Surrogate-model predictions

According to ML-estimated r2SCAN+rVV10, orthorhombic Nb3B4(001) grown on cubic ScPd3(110) has an ideal work of separation of 4.04 J m-2.

At the ML-estimated r2SCAN+rVV10 level, P6222 TaGe2(10-10) on P41212 Ti5Si4(001) shows an ideal work of separation of 3.48 J m-2.

According to ML-estimated r2SCAN+rVV10, face-centered cubic Au(110) grown on cubic Cu3NbS4(110) (remark: this method failed a lab check: work of separation) has an ideal work of separation of 1.09 J m-2.

At the ML-estimated r2SCAN+rVV10 level, body-centered cubic Nb(111) grown on hexagonal SrIn2P2(0001) (remark: this method failed a lab check: work of separation) shows an ideal work of separation of 2.91 J m-2.

At the ML-estimated r2SCAN+rVV10 level, hexagonal MoC(10-10) grown on orthorhombic Pb3O4(100) (remark: this method failed a lab check: work of separation) shows an ideal work of separation of 1.54 J m-2.

At the ML-estimated r2SCAN+rVV10 level, fcc Cu(111) grown on A15 Nb3Au(111) shows an ideal work of separation of 3.52 J m-2.

At the ML-estimated r2SCAN+rVV10 level, I4/mmm In(001) on P63/mcm Hf5Si3(0001) shows an ideal work of separation of 2.55 J m-2.

According to ML-estimated r2SCAN+rVV10, monoclinic CuAl(10-1) grown on cubic ScPt3(100) has an ideal work of separation of 4.42 J m-2.

At the ML-estimated r2SCAN+rVV10 level, tetragonal YB4(001) grown on tetragonal CoPt(001) shows an ideal work of separation of 5.16 J m-2.

According to ML-estimated r2SCAN+rVV10, body-centered cubic Nb(110) grown on rhombohedral PtTe(0001) has an ideal work of separation of 2.3 J m-2.

According to ML-estimated r2SCAN+rVV10, hexagonal Ti2GaC(0001) grown on cubic ThO2(111) (remark: this method failed a lab check: work of separation) has an ideal work of separation of 2.02 J m-2.

According to ML-estimated r2SCAN+rVV10, tetragonal MnIr(112) grown on rhombohedral GeTe(11-20) (remark: this method failed a lab check: work of separation) has an ideal work of separation of 2.28 J m-2.

At the ML-estimated r2SCAN+rVV10 level, rhombohedral Ba3Nb2O8(0001) grown on tetragonal SnO2(100) shows an ideal work of separation of 0.53 J m-2.

According to ML-estimated r2SCAN+rVV10, cubic Ca(110) grown on cubic FeRh(100) has an ideal work of separation of 2.85 J m-2.

At the ML-estimated r2SCAN+rVV10 level, B1 HoAs(100) grown on cubic Sc3InN(100) shows an ideal work of separation of 1.61 J m-2.

At the ML-estimated r2SCAN+rVV10 level, orthorhombic Zn2SnO4(101) [spinel (111)] grown on trigonal MgCl2(0001) shows an ideal work of separation of 0.38 J m-2.

At the ML-estimated r2SCAN+rVV10 level, hexagonal AuSn(10-10) grown on triclinic Ca2V2O7(100) (remark: this method failed a lab check: work of separation) shows an ideal work of separation of 0.56 J m-2.

At the ML-estimated r2SCAN+rVV10 level, ε-Ni3N(11-21) grown on cubic LaS(100) shows an ideal work of separation of 2.29 J m-2.

At the ML-estimated r2SCAN+rVV10 level, cubic TiN(100) grown on hexagonal NbSe2(0001) shows an ideal work of separation of 1.45 J m-2.

At the ML-estimated r2SCAN+rVV10 level, CrSi2-type TaGe2(0001) grown on hexagonal CuS(0001) shows an ideal work of separation of 1.77 J m-2.

At the ML-estimated r2SCAN+rVV10 level, Pnma NiSi(001) on I4/mmm CaO2(001) (remark: this method failed a lab check: work of separation) shows an ideal work of separation of 5.17 J m-2.

According to ML-estimated r2SCAN+rVV10, rutile-type IrO2(110) grown on monoclinic Nb6C5(021) has an ideal work of separation of 3.16 J m-2.

According to ML-estimated r2SCAN+rVV10, CsCl-type YbPd(111) grown on fcc Cu(100) has an ideal work of separation of 2.93 J m-2.

At the ML-estimated r2SCAN+rVV10 level, cubic KZnF3(100) grown on cubic Ge(100) shows an ideal work of separation of 0.8 J m-2.